# Estimates from a network trained on simulations for known or invented materials (not calculations)

- BaMgP₂O₇ (P-1): ML-HSE06 hybrid DFT estimated E_gap 7.2 eV
- Na₃AlH₆ (R-3): ML-HSE06 hybrid DFT estimated E_gap 4.3 eV
- InH₃ (R-3c): ML-HSE06 hybrid DFT estimated E_gap 2.2 eV
- MgBe₃Se₄ (Pmn2₁): ML-QSGW estimated E_gap 5.3 eV
- Ba₃SrAs₂F₁₄ (P-1): ML-HSE06 hybrid DFT estimated E_gap 6.6 eV
- RuBeGe (P4/nmm): ML-HSE06 hybrid DFT estimated E_gap 0.0 eV
- POF (Pnma): ML-HSE06 hybrid DFT estimated E_gap 5.1 eV
- ZnNiP₂O₇ (P-1): ML-HSE06 hybrid DFT estimated E_gap 5.5 eV
- Rb₂SiP₂ (C2/m): ML-G0W0 with spin-orbit coupling estimated E_gap 2.6 eV
- Sr₂MnGe₂Se₃S₃O (P-42₁m): ML-HSE06 hybrid DFT estimated E_gap 2.9 eV
- Mg₂Cu₂Ge (Fdd2): ML-HSE06 hybrid DFT estimated E_gap 0.0 eV
- Zn2Al2Se5 (C2): ML-HSE06 hybrid DFT estimated E_gap 3.0 eV
- Be₂Al₆ZnSn₃N₁₂ (P-1): ML-HSE06 hybrid DFT estimated E_gap 3.5 eV
- C₃₀H₁₆N₄ (P-1): ML-HSE06 hybrid DFT estimated E_gap 2.0 eV
- LiCdLuZn₃N₄ (Pm): ML-HSE06 hybrid DFT estimated E_gap 1.4 eV
- CsKSrCl₂O₁₁ (P-1): ML-HSE06 hybrid DFT estimated E_gap 6.0 eV
- Rb₂AgNbTe₄ (Fddd): ML-DD-r2SCANH with spin-orbit coupling estimated E_gap 2.0 eV
- BaBi₂B₄S₁₀ (P2₁/c): ML-HSE06 hybrid DFT estimated E_gap 2.7 eV
- Rb₂₄BaCd₇I₄₀ (I-4m2): ML-HSEsol estimated E_gap 3.6 eV
- BaZn₂F₆ (C2/m): ML-HSE06 hybrid DFT estimated E_gap 6.8 eV
- Rb16Hg7ZnI8Br24 (Cm): ML-HSEsol estimated E_gap 3.3 eV
- YHf₂TaC₄ (P2/m): ML-HSE06 hybrid DFT estimated E_gap 0.0 eV
- Sc₂(TeO₃)₃ (P6₃/m): ML-HSE06 hybrid DFT estimated E_gap 5.2 eV
- LiTl₂AsCl₆ (R-3): ML-HSE06 hybrid DFT estimated E_gap 3.9 eV